Estimates from a network trained on simulations for materials that may not exist (not first-principles results)

formula & space group & system & method & formation energy of a pair of neighbouring anti-site defects [eV] \\
\hline
Ag1 Ti1 Zn4 & No. 191 & paired Zn-on-Ag and Ag-on-Zn antisites, charge: 0 & ML-r2SCAN meta-GGA & 0.2 \\
F6 Ge1 Ni1 & No. 148 & paired Ni-on-Ge and Ge-on-Ni antisites, charge: 0 & ML-r²SCAN+U & 2.5 \\
C$_{13}$H$_{14}$F$_{3}$NO$_{3}$ & No. 4 & paired H-on-N and N-on-H antisites, charge: 0 & ML-r2SCAN meta-GGA & 1.2 \\
Ba1 Lu1 Mo2 O5 & No. 129 & paired Mo-on-Lu and Lu-on-Mo antisites, charge: 0 & ML-r²SCAN+U & 2.7 \\
Mo1 O6 Tm2 & No. 19 & paired Mo-on-Tm and Tm-on-Mo antisites, charge: 0 & ML-r2SCAN meta-GGA & 2.5 \\
Cs1 Cu2 K1 S1 Te1 & No. 59 & paired K-on-S and S-on-K antisites, charge: 0 & ML-r²SCAN+rVV10 & 3.4 \\
KAu & P63/mmc & K and Au on each other's sites, charge: 0 & ML-r2SCAN meta-GGA & 2.2 \\
Sc3Al2In3As8 & P-43m & Al and In on each other's sites, charge: 0 & ML-r²SCAN+rVV10 & -0.3 \\